{"formula": "PtGe on c-BN(110)", "xc": "ML-DFT-r2SCAN", "specific interface energy γ_i [J/m²]": 3.85}
{"formula": "RhZnP", "sg": "Pmn2_1", "xc": "ML-DFT-r2SCAN", "predicted band-gap energy [eV]": 0.00}